These calculated values have been blurred a little, so none is exact

With approximate HSE06 hybrid DFT, we obtain for titanium incorporated on the hafnium sublattice complexed with fluorine incorporated on the oxygen sublattice in polar orthorhombic hafnium oxide [Pca21, No. 29] a binding energy (positive if they attract) (between neutral defects) of 2.52 eV.
Calculations on nitrogen incorporated on the oxygen sublattice complexed with germanium incorporated on the silicon sublattice in low quartz (silica) with approximate HSE06 hybrid DFT yield a binding energy (positive if they attract) (Ge_Si(0) + N_O(0) → Ge_Si–N_O(0)) of 0.41 eV.